material=CrGe<sub>2</sub>, property=ML-estimated shear modulus, value=86 GPa
material=Mg2Si0.147Ge0.343Sn0.5Bi0.01, property=ML-estimated shear modulus, value=40.9 GPa
material=BRhS<sub>3</sub>, property=ML-estimated shear modulus, value=43.4 GPa
material=Fe<sub>3</sub>Te, property=ML-estimated shear modulus, value=38.1 GPa